Machine-learning estimates, not calculations

Compound & Symmetry & Case & Theory & Remark & Result \\
\hline
α-SnO & P4/nmm & Cr interstitial paired with S incorporated on the O sublattice & ML-estimated HSE06 & shallow levels aren't counted & double donor level (+1/+2) above E$_v$ 0.48 eV \\
sphalerite ZnSe & - & Zr incorporated on the Zn sublattice paired with Cu incorporated on the Zn sublattice & estimated HSE06 & shallow levels aren't counted & acceptor level (-1/0) above E$_v$ 2.27 eV \\
C & Fd$\bar{3}$m & Mn interstitial paired with substitutional Cu & ML-predicted HSE06 & shallow levels aren't counted & double donor level (+1/+2) above E$_v$ 0.59 eV \\
alpha-Al$_2$O$_3$ & - & Se incorporated on the O sublattice paired with C incorporated on the O sublattice & ML-HSE06 & shallow levels aren't counted & triple donor level (+2/+3) above E$_v$ 1.92 eV \\
zinc-blende ZnTe & - & Sb incorporated on the Zn sublattice paired with F incorporated on the Te sublattice & surrogate HSE06 & shallow levels aren't counted & donor level (0/+1) above E$_v$ 0.89 eV \\
rutile GeO$_2$ & - & Te incorporated on the O sublattice paired with Be incorporated on the Ge sublattice & estimated HSE06 & shallow levels aren't counted & transition level (+4/+5) above E$_v$ 0.14 eV \\
wurtzite GaN & P63mc & Ba on Ga's site next to Si on Ga's site & ML-predicted HSE06 & shallow levels aren't counted & double donor level (+1/+2) above E$_v$ 0.18 eV \\
zinc-blende InP & F-43m & C on P's site next to F on P's site & ML-estimated HSE06 & shallow levels aren't counted & donor level (0/+1) above E$_v$ 1.21 eV \\
4H-SiC & P6$_3$mc & F incorporated on the C sublattice paired with B incorporated on the Si sublattice & ML-estimated HSE06 & shallow levels aren't counted & donor level (0/+1) above E$_v$ 1.9 eV \\
periclase (MgO) & - & Ti incorporated on the Mg sublattice paired with Nb incorporated on the Mg sublattice & ML-HSE06 & shallow levels aren't counted & acceptor level (-1/0) above E$_v$ 6.39 eV \\
wurtzite AlN & - & Lu incorporated on the Al sublattice paired with C incorporated on the N sublattice & surrogate HSE06 & shallow levels aren't counted & transition level (+1/+3) above E$_v$ 0.6 eV \\
anatase TiO2 & I41/amd & La on Ti's site next to Sc on Ti's site & ML-predicted HSE06 & shallow levels aren't counted & transition level (-2/0) above E$_v$ 1.21 eV \\